Machine-learning estimates, not calculations

ML-estimated hybrid DFT (HSE06) predicts that interstitial N next to interstitial O in beta-Ga2O3 (space group C2/m) has a binding energy (positive if they attract) (between neutral defects) of 0.65 eV.
ML-hybrid DFT (HSE06) gives Pt on Si's site next to interstitial Fe in diamond cubic Si (space group Fd-3m) a binding energy (positive if they attract) (between neutral defects) of 0.99 eV.
ML-hybrid DFT (HSE06) predicts that a potassium interstitial defect next to the oxygen self-interstitial in m-HfO2 has a binding energy (positive if they attract) (K_i(+1) + O_i(+1) → K_i–O_i(+2)) of 0 eV.
ML-hybrid DFT (HSE06) gives S on Ge's site next to interstitial F in zinc-blende SiGe (space group F-43m) (an ordered alloy) (remark: shallow levels aren't counted) a transition level above valence band (+1/-1) of 1.01 eV.
estimated hybrid DFT (HSE06) predicts that C on Zr's site next to a vacancy of O in monoclinic ZrO2 (space group P21/c) has a binding energy (positive if they attract) (Fermi level at mid-gap) of 1.45 eV.
estimated hybrid DFT (HSE06) predicts that a lithium dopant on a lanthanum site next to a cobalt interstitial defect in hexagonal La2O3 (space group P-3m1) (remark: shallow levels aren't counted) has a transition level above valence band (+2/+1) of 0.69 eV.
ML-hybrid DFT (HSE06) predicts that a silicon dopant on an aluminum site next to a vanadium interstitial defect in sapphire (Al2O3) (remark: shallow levels aren't counted) has a transition level below conduction band (+3/+2) of 4.46 eV.
estimated hybrid DFT (HSE06) predicts that B on Zr's site next to a vacancy of O in HfZrO4 (space group Pc) (an ordered alloy) has a binding energy (positive if they attract) (B_Zr(-1) + v_O(-1) → B_Zr–v_O(-2)) of 0.63 eV.
ML-estimated hybrid DFT (HSE06) predicts that Ti on C's site next to interstitial N in 4H-SiC (space group P63mc) has a binding energy (positive if they attract) (Ti_C(0) + N_i(-1) → Ti_C–N_i(-1)) of 0.81 eV.
surrogate DFT (r2SCAN) gives migration of the hafnium interstitial in zinc-blende ZnSe (q = +4) a migration barrier of 1.66 eV.
surrogate hybrid DFT (HSE06) predicts that a beryllium dopant on a silicon site next to a magnesium dopant on a silicon site in β-Si3N4 has a binding energy (positive if they attract) (Be_Si(-2) + Mg_Si(-2) → Be_Si–Mg_Si(-4)) of -2.15 eV.
ML-hybrid DFT (HSE06) gives Ga on N's site next to O on N's site in BN (space group F-43m) a binding energy (positive if they attract) (Ga_N(0) + O_N(+1) → Ga_N–O_N(+1)) of 0.45 eV.
estimated hybrid DFT (HSE06) predicts that an oxygen dopant on a phosphorus site next to a tantalum dopant on an indium site in zinc-blende InP (remark: shallow levels aren't counted) has a transition level above valence band (+2/+1) of 0.48 eV.
surrogate hybrid DFT (HSE06) gives Sb migration by the interstitial mechanism in In2O3 (space group Ia-3) (bixbyite, charge -1) a migration barrier of 1.25 eV.
ML-predicted hybrid DFT (HSE06) gives migration of the palladium interstitial in bulk 2H-WS2 (q = 0) a migration barrier of 0.89 eV.
surrogate hybrid DFT (HSE06) gives a zirconium dopant on a hafnium site next to a vacancy on the oxygen sublattice in HfSiO4 (space group I4_1/amd) (remark: shallow levels aren't counted) a transition level above valence band (+2/0) of 3.35 eV.
ML-hybrid DFT (HSE06) predicts that a copper interstitial defect next to a hydrogen interstitial defect in diamond-cubic Ge (space group Fd-3m) has a binding energy (positive if they attract) (between neutral defects) of 1.52 eV.
estimated hybrid DFT (HSE06) predicts that a niobium dopant on an aluminum site next to a titanium dopant on an aluminum site in wurtzite AlN (remark: shallow levels aren't counted) has a transition level above valence band (-1/-2) of 5.57 eV.
ML-hybrid DFT (HSE06) predicts that a beryllium dopant on a gallium site next to an oxygen interstitial defect in wurtzite GaN (space group P6_3mc) (remark: shallow levels aren't counted) has a transition level below conduction band (0/-1) of 2.09 eV.
ML-predicted hybrid DFT (HSE06) predicts that a bromine dopant on an oxygen site next to a fluorine interstitial defect in alpha-quartz SiO2 has a binding energy (positive if they attract) (Br_O(+1) + F_i(-1) → Br_O–F_i(0)) of 2.19 eV.
surrogate hybrid DFT (HSE06) predicts that Ta on Ti's site next to interstitial N in rutile TiO2 (space group P42/mnm) (remark: shallow levels aren't counted) has a transition level above valence band (0/-1) of 3.12 eV.
ML-estimated hybrid DFT (HSE06) predicts that a substitutional tungsten atom next to a nickel interstitial defect in C (space group Fd-3m) has a binding energy (positive if they attract) (between neutral defects) of 2.53 eV.
ML-estimated hybrid DFT (HSE06) predicts that a carbon dopant on an oxygen site next to a gallium dopant on an aluminum site in rhombohedral LaAlO3 has a binding energy (positive if they attract) (between neutral defects) of 0.27 eV.
ML-predicted hybrid DFT (HSE06) gives a tin dopant on a germanium site next to a lithium interstitial defect in alpha-quartz GeO2 (space group P3_121) a binding energy (positive if they attract) (Sn_Ge(0) + Li_i(+1) → Sn_Ge–Li_i(+1)) of 0.07 eV.
ML-hybrid DFT (HSE06) gives Be on Sc's site next to interstitial C in cubic Sc2O3 (space group Ia-3) a binding energy (positive if they attract) (between neutral defects) of 4.17 eV.
ML-hybrid DFT (HSE06) gives a carbon dopant on a molybdenum site next to a germanium dopant on a molybdenum site in molybdenite (MoS2) (space group P6_3/mmc) a binding energy (positive if they attract) (Fermi level at mid-gap) of 0.33 eV.
surrogate hybrid DFT (HSE06) predicts that a beryllium dopant on a cerium site next to a vacancy on the oxygen sublattice in ceria (CeO2) has a binding energy (positive if they attract) (Be_Ce(-2) + v_O(+1) → Be_Ce–v_O(-1)) of 1.1 eV.